Estimates, from a fitted model

# ML-estimated Poisson's ratio σ; ML-estimated enthalpy of formation [eV/atom]; ML-estimated highest phonon frequency [cm⁻¹]; ML-estimated bulk modulus K [GPa]
K2LiF3: 0.27 -3.0 306 38.1
AuS: 0.33 -0.04 347 34.7
CeSiPRu2: 0.27 -1.0 464 141
SnAg5: 0.37 -0.02 151 88
Tb3Fe4Co: 0.32 -0.13 245 87
KAgP2S6: 0.28 -0.54 597 18.3
In(FeB)2: 0.26 -0.15 795 148
TaC0.645O0.215N0.1: 0.26 -1.1 750 325
Cs3P11H9C3: 0.29 -0.15 2247 10.4
Co5GaP: 0.32 -0.30 389 193
Cd2SnH2Se5: 0.32 -0.41 1351 26.7
Eu2S3: 0.27 -2.2 283 81
Zr3Nb2O3N2: 0.28 -2.4 639 223
AsNiAu: 0.39 -0.15 236 138
LiTb2InGe2: 0.24 -0.75 296 71
In(MnB)2: 0.21 -0.24 743 114
Na1.94Li0.06CO3: 0.29 -2.0 1487 42.3
KSi2Cl9: 0.28 -1.6 576 9.1
Cs2FeI4: 0.30 -1.2 178 11.0
OAl3: 0.27 -1.1 496 102
LiCuAs: 0.31 -0.39 329 65
NiC: 0.32 0.16 875 222
Ba2PH3O6: 0.32 -2.4 2619 52
Eu2Te3: 0.28 -1.6 138 42.0